Machine-learning estimates, not calculations

bcc niobium (100) on a γ-AgI (100) substrate
functional: ML-predicted r²SCAN+rVV10
remark: this method failed a lab check: work of separation
separation work: 1.89 J m⁻²

fcc copper (110) on a tetragonal yttrium pyrogermanate (100) substrate
functional: ML-predicted r²SCAN+rVV10
remark: this method failed a lab check: work of separation
separation work: 1.05 J m⁻²

silver (111) bonded to tungsten trioxide (010)
functional: ML-predicted r²SCAN+rVV10
remark: this method failed a lab check: a work of adhesion's change between two substrates
ideal work of separation (W_sep): 0.61 J m⁻²

Fm-3m Co2MnSi(111) on Fm-3m InTe(111)
functional: ML-predicted r²SCAN+rVV10
separation work: 2.34 J m⁻²

silver (111) bonded to barium oxide (110)
functional: ML-predicted r²SCAN+rVV10
remark: this method failed a lab check: a work of adhesion's change between two substrates
ideal work of separation (W_sep): 0.78 J m⁻²

perovskite neodymium scandate (100) on a zinc-blende beryllium telluride (110) substrate
functional: ML-predicted r²SCAN+rVV10
separation work: 1.71 J m⁻²

I4/mmm In(110) on F-43m SiGe(110)
functional: ML-predicted r²SCAN+rVV10
remark: this method failed a lab check: work of separation
separation work: 1.53 J m⁻²

cubic rubidium hydride (110) on a cubic cadmium selenide (110) substrate
functional: ML-predicted r²SCAN+rVV10
separation work: 1.07 J m⁻²